# ML estimates for known or invented materials

Task: estimate the ML-r2SCAN+rVV10 result for two-layer GeTe (remark: this method failed a lab check).
Answer: work of separation 0.343 J/m²

Q: What does ML-r2SCAN+rVV10 give for two-layer TeCrSe<sub>5</sub> (remark: this method failed a lab check)?
A: The work of separation is 0.345 J/m².

Task: estimate the ML-r2SCAN+rVV10 result for bilayer NbCoTe4 (remark: this method failed a lab check).
Answer: work of separation 0.365 J/m²

Q: What does ML-r2SCAN+rVV10 give for two-layer CaCoP<sub>2</sub>S<sub>6</sub> (remark: this method failed a lab check)?
A: The work of separation is 0.252 J/m².

Task: estimate the ML-r2SCAN+rVV10 result for two-layer ONi<sub>2</sub>Se<sub>3</sub> (remark: this method failed a lab check).
Answer: work of separation 0.435 J/m²

Q: What does ML-r2SCAN+rVV10 give for two-layer ZrTiS<sub>4</sub> (remark: this method failed a lab check)?
A: The work of separation is 0.296 J/m².

Task: estimate the ML-r2SCAN+rVV10 result for two-layer MoBr (remark: this method failed a lab check).
Answer: work of separation 0.265 J/m²

Task: estimate the ML-r2SCAN+rVV10 result for bilayer LaI2 (remark: this method failed a lab check).
Answer: work of separation 0.211 J/m²